Values estimated by a neural network for materials that may not exist:

| crystal | symmetry | functional | ratio of bulk modulus to shear modulus |
|---|---|---|---|
| Pd3AgH4 | Fm-3m | ML-r2SCAN | 5.18 |
| ordered Hf0.5Zr2.5Zn2 | P4mm | ML-r2SCAN | 2.25 |
| Pd7InBi13 | R3 | ML-r2SCAN | 3.88 |
| YAuF6 | P4/mnc | ML-r2SCAN | 2.16 |
| Ca8As4OF2 | I4/mmm | ML-r2SCAN+rVV10 | 1.42 |
| TbPt2Be2 | I4/mmm | ML-r2SCAN | 3.82 |
| ordered SrTe0.5S0.5 | P6_3/mmc | ML-r2SCAN+rVV10 | 1.56 |
| TmTa6Te3Ir3O18 | P-1 | ML-r2SCAN+rVV10 | 1.97 |
| TiNi2O4 | P-1 | ML-r2SCAN+U | 2.22 |
| Ba4ThGe4SbAs2 | I4/mmm | ML-r2SCAN+rVV10 | 2.02 |
| Ba3Co2F12 | Pn-3m | ML-r2SCAN+rVV10 | 2.34 |
| NiPdIrAl | Pmmm | ML-r2SCAN | 2.35 |
| ordered Al1.5In1.5FeMo3N2 | R3m | ML-r2SCAN | 1.89 |
| Li6CuGa4O10 | P1 | ML-r2SCAN | 1.85 |
| rubidium hexafluorotitanate | P6_3mc | ML-r2SCAN | 2.09 |
| Mg(TeO3)2 | P2_1/c | ML-r2SCAN+U | 1.55 |
| YBi3Te6 | P2_1/m | ML-r2SCAN+rVV10 | 2.75 |
| VW2Ge | Ama2 | ML-r2SCAN | 1.82 |
| Li2TiCO5 | P4/nmm | ML-r2SCAN | 1.93 |
| SrZn4Ga8Fe2Ag6 | P3m1 | ML-r2SCAN | 3.24 |
| Y4AgSr12 | P-42m | ML-r2SCAN | 1.90 |
| RbPt2S3 | R-3m | ML-r2SCAN | 2.07 |
| SrNiSi | Pnma | ML-r2SCAN | 1.80 |
| TiPt5Zn2 | P4/mmm | ML-r2SCAN | 2.51 |
| PbWO3(TeO3) | P-1 | ML-r2SCAN | 1.91 |
| Ta6FeCo5 | R-3m | ML-r2SCAN | 2.42 |
| Nb2Al2SnP2O14 | P3_121 | ML-r2SCAN | 1.80 |
| RaC15 | P-1 | ML-r2SCAN+rVV10 | 1.47 |
| LuHf3Be4Ge4 | Fmm2 | ML-r2SCAN | 1.220 |
| W2RhIr5 | Amm2 | ML-r2SCAN | 1.84 |
| As2PtC2 | P-3m1 | ML-r2SCAN | 1.91 |
| La2Pt3OP4 | P-4m2 | ML-r2SCAN | 2.53 |